# Neural-network predictions (not first-principles results)

With ML-DFT (r2SCAN), we obtain for In7Zn2Ga2 (space group Imm2) an ε″ (interband, 1.5 eV) of 41.2.
Calculations on SrCaSc5Zn2Si6 (space group P4) with ML-DFT (r2SCAN) yield an elastic stiffness constant C33 of 134 GPa.
With ML-r2SCAN shifted to the HSE06 gap, we obtain for K3H2F (space group P-3m1, No. 164) a n(0) of 1.526.
Calculations on cubic SrS(100) covered by cubic TiRe(110) with ML-r2SCAN+rVV10 yield an interfacial dipole of 2.60 eV.